LiSrGa4 in P-6m2 was studied in ML-r2SCAN, where its plasma energy ħω_p (r2SCAN) equals 4.0 eV.
Within ML-r2SCAN, LaY3Fe8 in R3m is found to have an ωp of 2.6 eV.
Within ML-r2SCAN, Pd2AgGa3 in No. 69 is found to have an ωp of 6.3 eV.
Within ML-r2SCAN, Pd2OF3 in No. 6 is found to have an ωp of 0.9 eV.
Within ML-r2SCAN, Fe5Rh6Ga in No. 71 is found to have an ωp of 4.3 eV.
PtAu2Zn2V2 in R-3m was studied in ML-r2SCAN, where its ωp equals 3.2 eV.
Within ML-r2SCAN, AlGaFeCuNi in Immm is found to have an ωp of 3.4 eV.
Within ML-r2SCAN, Sc5Ge3Se in P-6m2 is found to have an ωp of 2.0 eV.
Within ML-r2SCAN, La6PtSn2 in P-62m is found to have an ωp of 1.8 eV.
V5Ge2B in No. 140 was studied in ML-r2SCAN, where its ωp equals 2.5 eV.
Within ML-r2SCAN, ordered Hf2Mn2Se1.5S1.5 in No. 166 is found to have a plasma energy ħω_p (r2SCAN) of 2.2 eV.
Within ML-r2SCAN+U, Ca3LuZr4O12 in No. 6 is found to have an ωp of 1.7 eV.
NiBa2Se6 in C2/m was studied in ML-r2SCAN+rVV10, where its ωp equals 1.7 eV.
Within ML-r2SCAN, Nb3MgMn8 in P1 is found to have an ωp of 1.3 eV.
Within ML-r2SCAN, from the Fermi surface, LaZrPd3RhC6 in R32 is found to have a ⟨ħω_p⟩ of 2.6 eV.
MgHf2ZnAl8 in Pmmm was studied in ML-r2SCAN, where its ωp equals 5.0 eV.